Machine-learning estimates, not calculations

estimated r²SCAN+rVV10 run on Li₂Te(111)/Ba₄Ta₂O₉(0001) interface finished: work of separation = 0.9 J/m²
estimated r²SCAN+rVV10 run on Pt(001)/MnP-structured PtSi(011) (remark: this method has passed no lab check, and failed one on pairs that react) finished: work of separation = 4.04 J/m²
estimated r²SCAN+rVV10 run on Zr₅Si₃(101̄0)/RbCl(110) interface (remark: this method failed a lab check: work of separation) finished: work of separation = 0.73 J/m²
estimated r²SCAN+rVV10 run on R-3m Sb(0001) on R-3c Cr2O3(0001) (remark: this method failed a lab check: work of separation) finished: work of separation = 0.76 J/m²
estimated r²SCAN+rVV10 run on Fm-3m Pt(111) on I4/mcm SrS2(100) (remark: this method failed a lab check: work of separation) finished: work of separation = 1.89 J/m²
estimated r²SCAN+rVV10 run on SrGa₄(112)/AgScO₂(011̄2) interface (remark: this method failed a lab check: work of separation) finished: work of separation = 1.1 J/m²
estimated r²SCAN+rVV10 run on I4/mmm WSi2(101) on P-3m1 TiTe2(0001) finished: work of separation = 0.6 J/m²
estimated r²SCAN+rVV10 run on Imma BaAg2(011) on R-3m CuInO2(01-12) (remark: this method failed a lab check: work of separation) finished: work of separation = 1.17 J/m²